Machine-learning estimates, not calculations

compound	symmetry	system	method	result
bulk 2H-MoS2	-	complex of a single As atom replacing Mo and Ge on the Mo sublattice at nearest-neighbour separation	ML-HSE06	fixed-charge binding energy for As_Mo(-1) + Ge_Mo(-1) → As_Mo–Ge_Mo(-2) -0.2 eV
zinc-blende BAs	-	Sb on B's site next to a vacancy of As	ML-predicted HSE06	neutral complex dissociation energy 3.92 eV
MgO	Fm-3m	nearest-neighbor pair of Y on the Mg site and Na in place of one Mg atom	ML-estimated HSE06	binding energy of the complex formed via Na_Mg(-1) + Y_Mg(+1) → Na_Mg–Y_Mg(0) 0.43 eV
hexagonal BN	-	F atom occupying a N site paired with O replacing a N atom	ML-predicted HSE06	defect-pair binding energy for F_N(0) + O_N(0) → F_N–O_N(0) 1.39 eV
2H-WS2	P63/mmc	F_S substitutional defect with a single Al atom replacing W as its nearest neighbour	ML-estimated HSE06	complex binding energy for total charge 0 1.45 eV
α-quartz SiO2	P3221	Al-on-Si substitution in the first coordination shell of one Li atom in an interstitial position	ML-predicted HSE06	binding energy of the 0 complex 1.28 eV
monoclinic ZrO2	-	single Fe atom replacing Zr next to the Cd_Zr substitutional defect	surrogate HSE06	binding energy of the +2 complex 0.24 eV
CuAu-type InGaAs2	-	complex of Lu at a Ga site and Na replacing a Ga atom, an ordered alloy	surrogate HSE06	pair binding energy for a Fermi level at the conduction band's bottom -0.06 eV
zinc-blende GaP	-	C on P's site next to Sr on Ga's site	ML-HSE06	pair binding energy at total charge -2 -0.17 eV
rutile TiO2	P42/mnm	Nb-on-Ti substitution with the Mo-on-Ti substitution as its nearest neighbour	ML-HSE06	binding energy for Mo_Ti(0) + Nb_Ti(+1) → Mo_Ti–Nb_Ti(+1) 0.03 eV
beta-Ga2O3	C2/m	nearest-neighbour pair of Mo at a site normally held by Ga and a single Mo atom replacing Ga	estimated HSE06	reaction energy gain for Mo_Ga(+1) + Mo_Ga(+1) → Mo_Ga–Mo_Ga(+2) -0.3 eV
sapphire (Al2O3)	-	complex of a Ba_Al substitution and iron replacing an aluminum atom	ML-predicted HSE06	binding energy with the Fermi level at the valence band's top -0.37 eV